These calculated values have been blurred a little, so none is exact

β-Si3N4, oxygen substituting for nitrogen paired with phosphorus on the silicon site | approximate HSE06 (remark: the host may rearrange around O_N(-1)) | stabilization energy of the pair in O_N(-1) + P_Si(+1) → O_N–P_Si(0) 2.9 eV